Estimated by a model fitted to DFT

Compound	Theory	Work of separation per unit area [J/m2]
LiPb(112̄0) (R3̄m)/Ni₂Si(001) (Pnma)	ML-r²SCAN+rVV10	2.17
TiNiSn(110) (F4̄3m)/LaInO₃(100) (Pnma)	ML-r²SCAN+rVV10	2.55